Properties predicted by machine learning for real and hypothetical materials (not first-principles results)

Calculations on amorphous Ge10As19Sb11Se60 with ML-r2SCAN (remark: a learned potential made the glass) yield a static relative permittivity εr of 12. With ML-HSE06, we obtain for GaSiTeSe glass (atomic ratio Ga:Si:Te:Se = 5:4:4:87) (remark: a learned potential made the glass) an estimated band gap Eg excluding band-tail states of 2.0 eV. With ML-r²SCAN with HSE06 band edges, we obtain for Ni3Ge on GaAs(001) (remark: this method failed a lab check) an Ec − EF at the interface of 0.7 eV. With ML-r2SCAN, we obtain for WNiB (C2/m) an estimated energy gap of 0.0 eV. With ML-HSE06, we obtain for Ba2 Hf1 O19 V6 (No. 12) an estimated energy gap of 4.1 eV. Calculations on the (001) surface of Nd4LaN4 (C2/m) with ML-r2SCAN yield an E_vac − EF of 2.8 eV. Calculations on InAs0.75Sb0.25/GaAs on Zn0.0625Cd0.9375Se(110) with ML-HSE06+SOC (remark: this method failed a lab check) yield a VBO (first layer − the second layer) of 0.1 eV. Calculations on the (20-1) surface of PbPr8Ta3O21 (C2) with ML-r2SCAN yield a surface energy σ of 1.0 J m⁻². With ML-r²SCAN+rVV10, we obtain for N1 Se1 Ta1 (No. 166) an effective mass of holes of 0.6 m0. With ML-r²SCAN+rVV10, we obtain for P-3m1 SnS2(0001) on R-3c AlF3(01-12) (remark: this method failed a lab check) a work of separation W_sep of 0.2 J m⁻². Calculations on Sn₂₅.₃In₈Si₁.₄O₆₅.₃ glass with ML-r²SCAN+rVV10 (remark: a learned potential made the glass) yield a dens. of 6.5 g/cc. With ML-r²SCAN+rVV10, we obtain for Mo3 Nb1 O8 Sc4 Se3 (No. 47) a bulk modulus B0 of 148 GPa. Calculations on Mo1 Ni1 Zr2(001) surface (No. 123) with ML-r2SCAN yield an E_vac − EF of 4.0 eV. With ML-r²SCAN+rVV10, we obtain for Ge(SnO₄)₂·4H₂O (No. 70) a formation enthalpy of -1.4 eV/atom. With ML-r²SCAN+rVV10, we obtain for thallium indium selenide(001) surface (No. 92) an ionization energy of 5.4 eV. With ML-r2SCAN, we obtain for Fe2Rh9Au (P4/mmm) an estimated energy gap of 0.0 eV. Calculations on amorphous Y0.6Si0.4O1.7 on InGaP2 with ML-r²SCAN with hybrid band edges (remark: a learned potential made the glass; this method failed a lab check) yield a CBO (insulator − the semiconductor) of 2.5 eV. With ML-r²SCAN+rVV10 with HSE06 band edges, we obtain for a Cd antisite on the Se site (Cd_{Se}) in Cd1 Se2 Zn1 (No. 115) (remark: further charges may be stable) a (-1/0) thermodynamic transition level above the valence band edge of 2.0 eV. With ML-r2SCAN, we obtain for LaNi3 on ZnS(001) a specific interfacial energy of -1.5 J m⁻². Calculations on glassy FeNiZrY (atomic ratio Fe:Ni:Zr:Y = 65:17:10:8) with ML-r2SCAN (remark: a learned potential made the glass) yield an energy of formation of 0.0 eV/atom. Calculations on Ca4Sc8Al3GaAu16 (C2/m) with ML-r2SCAN yield an ωp of 2.9 eV. With ML-r²SCAN+rVV10 with HSE06 band edges, we obtain for 1L GaTe/Cu₃Au(111) (remark: this method failed a lab check) an Ec − EF at the interface of 0.6 eV. With ML-HSE06, we obtain for Ga1 In1 S1 Se1 (No. 54) an electronic contribution to the dielectric constant of 7.1. With ML-r²SCAN+rVV10, we obtain for lithium orthoantimonate(010) surface (No. 13) a surface energy σ of 1.0 J m⁻². With ML-r²SCAN with HSE06 band edges, we obtain for a Be antisite on the N site (Be_{N}) in Al1 Be1 N4 P1 Zn1 (No. 7) (in the growth that favours it most) (remark: further charges may be stable) a formation energy with the Fermi level at midgap of 5.6 eV. Calculations on the Ti₂AlC–Ge(001) interface with ML-r2SCAN yield a specific interfacial energy of 0.0 J m⁻². With ML-r²SCAN+rVV10, we obtain for Fm-3m MgS(100) on Fm-3m VN(100), fit 2 (remark: this method failed a lab check) a work of separation W_sep of 0.7 J m⁻². With ML-r2SCAN, we obtain for Ga2 In2 Sr1 Zn2 (No. 164) an estimated energy gap of 0.0 eV. Calculations on Cs on Ba's site in BaMg(CO3)2 (R-3c) with ML-r²SCAN with HSE06 band edges (remark: further charges may be stable) yield a (0/+1) thermodynamic transition level above the valence band edge of 0.7 eV. Calculations on Cd5 Se4 Te1 (No. 119) with ML-r²SCAN and r²SCAN+rVV10 yield an electronic contribution to the dielectric constant of 6.8. With ML-r2SCAN, we obtain for Lu1 O6 Rb1 W1 Zn1 (No. 4) an effective mass of electrons of 4 m0. Calculations on Al at infinite dilution in elemental bismuth (No. 166) with ML-r²SCAN+rVV10 yield a heat of solution with respect to the pure elemental solute of 0.8 eV.